Machine-learning estimates, not calculations

Task: estimate the ML-estimated r²SCAN+rVV10 result for Hf5Te4(110) [I4/m]/RbLuS2(10-11) [R-3m] (remark: this method failed a lab check: work of separation).
Answer: work of interfacial separation 0.96 J m-2

Task: estimate the ML-estimated r²SCAN+rVV10 result for R-3c Fe2O3(0001) on P63/mmc LiNbO2(0001).
Answer: work of interfacial separation 2.09 J m-2

Q: What does ML-estimated r²SCAN+rVV10 give for SrRuO3(010) [Pnma]/Ru2Si(001) [Pnma]?
A: The work of interfacial separation is 2.8 J m-2.

Q: What does ML-estimated r²SCAN+rVV10 give for TaTe2(20-1) [C2/m]/Co2B(211) [I4/mcm]?
A: The work of interfacial separation is 1.23 J m-2.

Q: What does ML-estimated r²SCAN+rVV10 give for PrMg(110) [Pm-3m]/BaTiO3(11-20) [R3m] (remark: this method failed a lab check: work of separation)?
A: The work of interfacial separation is 2.19 J m-2.

Task: estimate the ML-estimated r²SCAN+rVV10 result for YNiSb(100) [F-43m]/Sr2TiO4(001) [I4/mmm].
Answer: work of interfacial separation 1.02 J m-2

Task: estimate the ML-estimated r²SCAN+rVV10 result for P4/mmm CoPt(001) on Fm-3m PbSe(100) (remark: this method failed a lab check: work of separation).
Answer: work of interfacial separation 2.03 J m-2

Q: What does ML-estimated r²SCAN+rVV10 give for P6222 NbGe2(0001) on R-3 MgTiO3(01-12) (remark: this method failed a lab check: work of separation)?
A: The work of interfacial separation is 1.29 J m-2.

Task: estimate the ML-estimated r²SCAN+rVV10 result for Fd-3m LaNi2(111) on P-6m2 WN(0001).
Answer: work of interfacial separation 4.18 J m-2

Q: What does ML-estimated r²SCAN+rVV10 give for Zr(0001) [P63/mmc]/SrCu2O2(100) [I41/amd] (remark: this method failed a lab check: work of separation)?
A: The work of interfacial separation is 2.38 J m-2.

Q: What does ML-estimated r²SCAN+rVV10 give for Cu(001) on ZrO2(111) (baddeleyite structure) (remark: this method failed a lab check: a work of adhesion's change between two substrates)?
A: The work of separation (WoS) is 1.04 J m-2.

Task: estimate the ML-estimated r²SCAN+rVV10 result for Ce(111)/Al-terminated AlB2(0001) (remark: this method has passed no lab check, and failed one on pairs that react).
Answer: work of separation (WoS) 2.4 J m-2

Task: estimate the ML-estimated r²SCAN+rVV10 result for Cs(110) [Im-3m]/K2S(111) [Fm-3m] (remark: this method failed a lab check: work of separation).
Answer: work of interfacial separation 0.17 J m-2

Task: estimate the ML-estimated r²SCAN+rVV10 result for Pm-3m RbCaF3(100) on Fm-3m SrO(100).
Answer: work of interfacial separation 0.68 J m-2

Task: estimate the ML-estimated r²SCAN+rVV10 result for PdGe(011) [Pnma]/InS(010) [Pnnm] (remark: this method failed a lab check: work of separation).
Answer: work of interfacial separation 1.05 J m-2

Q: What does ML-estimated r²SCAN+rVV10 give for W5Si3(100) [I4/mcm]/ScTaO4(010) [P2/c] (remark: this method failed a lab check: work of separation)?
A: The work of interfacial separation is 1.58 J m-2.

Task: estimate the ML-estimated r²SCAN+rVV10 result for RuAl(100) [Pm-3m]/Sb2Se3(100) [Pnma] (remark: this method failed a lab check: work of separation).
Answer: work of interfacial separation 3.05 J m-2

Task: estimate the ML-estimated r²SCAN+rVV10 result for Ho(10-11) [P63/mmc]/TiSi(001) [Pnma].
Answer: work of interfacial separation 2.94 J m-2

Task: estimate the ML-estimated r²SCAN+rVV10 result for ZrGe2(021) [Cmcm]/Pt(110) [Fm-3m].
Answer: work of interfacial separation 4.1 J m-2

Q: What does ML-estimated r²SCAN+rVV10 give for P2/c MgWO4(010) on Pnma Sr3GeO(100)?
A: The work of interfacial separation is 0.87 J m-2.

Task: estimate the ML-estimated r²SCAN+rVV10 result for AlP(110) [F-43m]/ZnGeAs2(110) [I-42d].
Answer: work of interfacial separation 1.93 J m-2

Task: estimate the ML-estimated r²SCAN+rVV10 result for SrO(100) [Fm-3m]/AgBr(100) [Fm-3m].
Answer: work of interfacial separation 0.62 J m-2

Task: estimate the ML-estimated r²SCAN+rVV10 result for Sc(0001)/quartz-type GeO2(0001) (remark: this method failed a lab check: a work of adhesion's change between two substrates).
Answer: work of separation (WoS) 3.59 J m-2

Q: What does ML-estimated r²SCAN+rVV10 give for CaGa2As2(11-20) [R-3m]/Nd2O2Te(103) [I4/mmm]?
A: The work of interfacial separation is 0.82 J m-2.